Machine-learning estimates for materials that may not exist:

* ZrTi10Al2Ru (F-43m, no. 216): ML-r2SCAN ΔEf -0.20 eV atom⁻¹
* Rh5Pt3 (P4/mmm, no. 123), neutral platinum vacancy (V_Pt), Pt-rich: ML-r2SCAN defect formation enthalpy ΔHf 1.42 eV